Estimates, from a fitted model

Properties of barium dysprosium niobium telluride (Ba2DyNbTe6)
ML-estimated linear thermal expansion coefficient: 14.1 10⁻⁶/K
Properties of Tb8Zn3C6Se6N10
ML-estimated linear thermal expansion coefficient: 9.4 10⁻⁶/K